Formula & Functional & Remark & Unrelaxed W_sep [J/m²] \\
\hline
a-HfO2 with a ZnCa metal gate & ML-r2SCAN meta-GGA & a learned potential made the glass & 2.6 \\